Learned estimates of DFT results.

ML-r2SCAN+rVV10 with HSE06 band edges predicts that Fm-3m NaF(100) on Pn-3m Cu2O(110) has a valence band discontinuity ΔE_v (positive if higher in the film) of -4.69 eV.
ML-r2SCAN+rVV10 with HSE06 band edges predicts that a NaRhO2(10-14) [R-3m]/CuBSe2(110) [I-42d] junction has a valence band discontinuity ΔE_v (positive if higher in the film) of -0.26 eV.
ML-r2SCAN+rVV10 with HSE06 band edges predicts that Pm-3m SrTiO3(110) on I41/a CaWO4(001) has a valence band discontinuity ΔE_v (positive if higher in the film) of 1.26 eV.
ML-r2SCAN+rVV10 with HSE06 band edges gives a ZrO2(110) [Fm-3m]/NdSe2(100) [P21/c] junction (remark: 4f levels left out) a valence band discontinuity ΔE_v (positive if higher in the film) of -2.60 eV.
ML-r2SCAN+rVV10 with HSE06 band edges gives a Li2CeP2(0001) [P-3m1]/BaO(100) [Fm-3m] junction a valence band discontinuity ΔE_v (positive if higher in the film) of 1.30 eV.
ML-r2SCAN+rVV10 with HSE06 band edges predicts that Pm-3m KMgF3(110) on Fd-3m Ge(111) has a valence band discontinuity ΔE_v (positive if higher in the film) of -6.66 eV.
ML-r2SCAN+rVV10 with HSE06 band edges gives a K2MgH4(001) [I4/mmm]/Si(100) [Fd-3m] junction, coincidence cell 2 a valence band discontinuity ΔE_v (positive if higher in the film) of -1.60 eV.
ML-r2SCAN+rVV10 with HSE06 band edges gives a ZnTe(110) [F-43m]/BiSe2(100) [C2/m] junction a valence band discontinuity ΔE_v (positive if higher in the film) of 0.24 eV.
ML-r2SCAN+rVV10 with HSE06 band edges gives an InGaSb2(100) [P-4m2] [zincblende (110)]/AlGaN2(100) [Pmc21] [wurtzite (11-20)] junction a valence band discontinuity ΔE_v (positive if higher in the film) of 2.28 eV.
ML-r2SCAN+rVV10 with HSE06 band edges gives a Ba2BiSbO6(11-20) [R-3]/YCuO2(11-22) [P63/mmc] junction, coincidence cell 2 a valence band discontinuity ΔE_v (positive if higher in the film) of -0.27 eV.
ML-r2SCAN+rVV10 with HSE06 band edges predicts that I4/mmm SnF4(001) on I-42d ZnCN2(100), fit 2 has a valence band discontinuity ΔE_v (positive if higher in the film) of -4.56 eV.
ML-r2SCAN+rVV10 with HSE06 band edges gives a KSnAs(10-10) [P63mc]/MgSiAs2(101) [I-42d] junction a valence band discontinuity ΔE_v (positive if higher in the film) of 1.08 eV.
ML-r2SCAN+rVV10 with HSE06 band edges gives a Ca2V2O7(100) [P-1]/BaTiO3(100) [P4mm] junction a valence band discontinuity ΔE_v (positive if higher in the film) of -0.66 eV.
ML-r2SCAN+rVV10 with HSE06 band edges predicts that a Rb2S(111) [Fm-3m]/PdS(101) [P42/m] junction has a valence band discontinuity ΔE_v (positive if higher in the film) of 0.03 eV.
ML-r2SCAN+rVV10 with HSE06 band edges gives I41/amd YPO4(100) on P42/mnm ZnF2(101) a valence band discontinuity ΔE_v (positive if higher in the film) of 0.76 eV.
ML-r2SCAN+rVV10 with HSE06 band edges predicts that a MgS(100) [Fm-3m]/K3P(10-11) [P63/mmc] junction, coincidence cell 2 has a valence band discontinuity ΔE_v (positive if higher in the film) of -2.55 eV.
ML-r2SCAN+rVV10 with HSE06 band edges predicts that a MgF2(110) [P42/mnm]/AgCd2GaS4(100) [Pmn21] junction has a valence band discontinuity ΔE_v (positive if higher in the film) of -4.64 eV.
ML-r2SCAN+rVV10 with HSE06 band edges predicts that I-42d MgSiAs2(100) on F-43m TiPtSn(100) has a valence band discontinuity ΔE_v (positive if higher in the film) of -0.35 eV.
ML-r2SCAN+rVV10 with HSE06 band edges gives a PrBr3(10-10) [P63/m]/HfS2(0001) [P-3m1] junction (remark: 4f levels left out) a valence band discontinuity ΔE_v (positive if higher in the film) of -0.88 eV.
ML-r2SCAN+rVV10 with HSE06 band edges predicts that I-42d CuAlS2(101) on P-3m1 CaMg2Bi2(0001) has a valence band discontinuity ΔE_v (positive if higher in the film) of -1.93 eV.
ML-r2SCAN+rVV10 with HSE06 band edges predicts that a Zr3GeO8(101) [I-42m]/InS(101) [Pnnm] junction has a valence band discontinuity ΔE_v (positive if higher in the film) of -2.60 eV.
ML-r2SCAN+rVV10 with HSE06 band edges predicts that Fd-3m Si(110) on Fm-3m PbTe(110) has a valence band discontinuity ΔE_v (positive if higher in the film) of 0.11 eV.
ML-r2SCAN+rVV10 with HSE06 band edges gives an InGaP2(112) [P-4m2] [zincblende (110)]/SmSF(001) [P4/nmm] junction, coincidence cell 2 (remark: 4f levels left out) a valence band discontinuity ΔE_v (positive if higher in the film) of 1.59 eV.
ML-r2SCAN+rVV10 with HSE06 band edges predicts that a ZnO(11-20) [P63mc]/BaSnO3(100) [Pm-3m] junction has a valence band discontinuity ΔE_v (positive if higher in the film) of 0.49 eV.
ML-r2SCAN+rVV10 with HSE06 band edges predicts that a CaTe(100) [Fm-3m]/Sr4P2O(001) [I4/mmm] junction has a valence band discontinuity ΔE_v (positive if higher in the film) of 0.05 eV.
ML-r2SCAN+rVV10 with HSE06 band edges gives a ZrO2(110) [Pca21]/Mg2Ge(110) [Fm-3m] junction, coincidence cell 2 a valence band discontinuity ΔE_v (positive if higher in the film) of -4.57 eV.
ML-r2SCAN+rVV10 with HSE06 band edges predicts that a MgSe(100) [Fm-3m]/NaBr(100) [Fm-3m] junction has a valence band discontinuity ΔE_v (positive if higher in the film) of 1.96 eV.
ML-r2SCAN+rVV10 with HSE06 band edges predicts that a MgMoN2(10-12) [P63/mmc]/Li3As(10-11) [P63/mmc] junction has a valence band discontinuity ΔE_v (positive if higher in the film) of 0.73 eV.
ML-r2SCAN+rVV10 with HSE06 band edges gives a BaZrO3(110) [Pm-3m]/Cs2HgO2(101) [I4/mmm] junction a valence band discontinuity ΔE_v (positive if higher in the film) of -0.65 eV.
ML-r2SCAN+rVV10 with HSE06 band edges predicts that a Sb2Te2Se(0001) [R-3m]/PbBr2(100) [Pnma] junction, coincidence cell 3 has a valence band discontinuity ΔE_v (positive if higher in the film) of 2.89 eV.
ML-r2SCAN+rVV10 with HSE06 band edges gives an AgSbF6(100) [Ia-3]/NdBr(001) [P42/ncm] junction (remark: 4f levels left out) a valence band discontinuity ΔE_v (positive if higher in the film) of -2.88 eV.
ML-r2SCAN+rVV10 with HSE06 band edges predicts that a LiI(100) [Fm-3m]/GaS(0001) [P63/mmc] junction has a valence band discontinuity ΔE_v (positive if higher in the film) of -0.03 eV.